Values estimated by a neural network for real and hypothetical materials (not calculations).

According to ML-r2SCAN+rVV10, the (0 0 1) face of BiS6Y3 (space group P2_1/m) has a surface energy of 0.70 J/m2.
At the ML-HSE level, GeH2O6Te (space group P1) shows an electronic permittivity of 3.18.